ML estimates for possibly hypothetical materials (not calculations):

* InO4Sb (P21/c, no. 14), substitutional fluorine impurity at the oxygen site: ML-DFT-HSE06 (remark: further charges may be stable) transition level above valence band (0/-1) 3.1 eV